Estimates from a network trained on simulations for materials that may not exist (not first-principles results).

When GaP/In0.3125Al0.6875As0.25P0.75 on GaAs(001) is calculated with ML-HSE06 with spin–orbit coupling (remark: this method failed a lab check), the hole barrier from the first layer into the second layer is 0.40 eV.

We ran ML-r2SCAN on the (001) Ga3Pt2Bi3 surface (Cmcm, no. 63) and found that its WF is 4.16 eV.

When Si13As9 (P2/m) (at 300 K) is calculated with ML-r2SCAN+rVV10, the isotope-pure lattice thermal conductivity (LTC) is 24.1 W/mK.

We ran ML-HSE06 on ordered BeSn0.5Si0.5P2 (I-4, no. 82) and found that its estimated bandgap is 1.57 eV.

We ran ML-r2SCAN on Zn2Ni5Co4 (R-3m, no. 166) and found that its heat of formation is -0.03 eV per atom.

When ordered MgSn0.5Ge0.5As2 (I-4, no. 82) is calculated with ML-r2SCAN, the isotopically pure average lattice thermal conductivity at 300 K (r2SCAN, BTE) is 13.5 W/mK.

When Ag2CdSnSeTe3 (Cm) is calculated with ML-r2SCAN+rVV10 (remark: without LO-TO splitting), the highest phonon wavenumber at q = 0 (without LO–TO splitting) is 209 cm-1.

When the (100) cuprous oxide surface (I41/amd, no. 141) is calculated with ML-r2SCAN, the surface formation energy is 0.70 J m⁻².

When melt-quenched amorphous Pb-Ge-O (cation ratio Pb:Ge = 61:39) is calculated with ML-r2SCAN with HSE06's shift (remark: a learned potential made the glass; this method failed a lab check), the estimated Tauc gap is 3.40 eV.

When cesium molybdate (C2/m, no. 12) is calculated with ML-r2SCAN+rVV10, the elastic shear modulus is 9.7 GPa.

We ran ML-r2SCAN on V8Cr4Ga6Co3C3 (C2/c, no. 15) and found that its estimated bandgap is 0.00 eV.

When a dilute Fe solute in Pd (Fm-3m) is calculated with ML-r2SCAN, the solution enthalpy referenced to the pure solute element is -0.81 eV.

We ran ML-r2SCAN on the (10-11) surface of Sm2Fe4CuHgO10 (R3m) and found that its WF is 4.55 eV.

When Bi3GaO6 (P21/c, no. 14) is calculated with ML-r2SCAN, the clamped-ion dielectric permittivity ε(∞) is 6.54.

We ran ML-r2SCAN with HSE06's shift on melt-quenched amorphous Ge24.5La8.4B3.7O56.5N7 (remark: a learned potential made the glass; this method failed a lab check) and found that its estimated Tauc gap is 4.41 eV.

We ran an ML model of a dielectric-dependent hybrid with spin–orbit coupling on Ba0.5Sr0.5Hf0.25Ge0.75O3/BiScO3 on a (001) PbHfO3 substrate (remark: this method failed a lab check) and found that its electron barrier from the first layer into the second layer is 0.74 eV.